A machine-learned model estimated all of the following values to approximate the stated functional; they are not calculations or measurements. Some random noise has been added.

Q: What is the ML-HSE06 binding energy Eb (positive = bound) for neutral defects for a Cd–F defect pair (Cd_{Si}–Fᵢ) in silicon? A: 1.3 eV.
Property: impurity-modified work of separation; system: an overlayer of W(110) on LaAlO3(11-20) with 3.7e14 atoms/cm² of nitrogen at the buried interface (remark: not checked against measurements); ML-r2SCAN value: 1.4 J/m².
According to ML-HSE06, the binding energy of the complex for neutral defects (energy cost of separating the pair) for substitutional vanadium on the Si site next to substitutional Ru on the Si site in zinc-blende Si0.5Ge0.5 (modeled as an ordered alloy) equals 1.2 eV.
The entry for the Ni (fcc)/Si(001) interface with one bismuth atom in place of a host Si atom (remark: an idealized interface) records the ML-r2SCAN dopant segregation energy as -1.69 eV.
For the La0.9Ga0.1O1.5/SiGe(001) interface with tellurium on a host lattice site (remark: an idealized interface; a learned potential made the glass), the ML-r2SCAN bulk-to-interface transfer energy (dopant energy at the best interface site minus that in the semiconductor) is -1.28 eV.
In the ML-HSE06 description of a Ni–Al defect pair (Ni_{Zr}–Al_{Si}) in zircon-type ZrSiO4, the pairing energy (neutral defects, positive if bound) is about 0.61 eV.
For Bi(0001) in contact with W-terminated W2B(001) across an interface containing fluorine at an areal density of 13.0 nm^-2 (remark: this method has passed no lab check, and failed one on pairs that react), the ML-r2SCAN+rVV10 interfacial work of separation is 0.41 J/m².
This section concerns a single B3SbV defect in Si, whose total complex binding energy (summed formation energies of the neutral constituents minus that of the neutral cluster) in ML-HSE06 is about 4.2 eV.
Next is the interface between Al(001) and MoSi2(001) containing 13.0 atoms of carbon per square nanometre (remark: this method has passed no lab check, and failed one on pairs that react), where ML-r2SCAN+rVV10 puts the work of separation (relaxed separated slabs minus the joined interface, per unit area, with the impurity on its preferred side) at 1.5 J/m².
Evaluating the Eb for neutral defects (isolated defects minus complex) for Sn on Ga's site next to interstitial C in wurtzite GaN (P63mc) with ML-HSE06 gives 1.8 eV.
Here the segregation energy per dopant atom for substitutional gallium at the interface between La2O3 and Ge(001) (remark: an idealized interface; a learned potential made the glass) is given by ML-r2SCAN as -0.64 eV.
The entry for a B–Ti defect pair (B_Zr–Ti_Zr) in monoclinic zirconium dioxide records the ML-HSE06 binding energy (isolated defects minus complex) for neutral pair from neutral constituents as 0.9 eV.
At the ML-HSE06 level, the binding energy for neutral pair from neutral constituents (energy released on pairing) for a nitrogen–lithium defect pair (N_i–Li_Ge) in diamond-cubic Ge (No. 227) is 2.0 eV.
For the CuAu(101)/B-terminated NbB2(0001) interface after the addition of chlorine at an areal density of 11.0 nm^-2 (remark: this method has passed no lab check, and failed one on pairs that react), ML-r2SCAN+rVV10 gives the interfacial work of separation as 1.3 J/m².
The predicted relaxed work of adhesion for Co(0001) on TaN-terminated Ta2N(-12-11) with an amount of chlorine equivalent to 0.58 ML trapped beneath the film (remark: not checked against measurements), using ML-r2SCAN, is about 0.7 J/m².
The ML-HSE06 prediction for the pair binding energy (energy released on pairing) for neutral pair from neutral constituents of a Cl substitutional on As next to a Br substitutional on As in cubic boron arsenide is about 1.1 eV.
For the complex binding energy for neutral pair from neutral constituents (isolated defects minus complex) for Se-site As adjacent to an interstitial Mo atom (As_{Se}–Mo_{i}) in zincblende ZnSe, the ML-HSE06 value is about 2.5 eV.
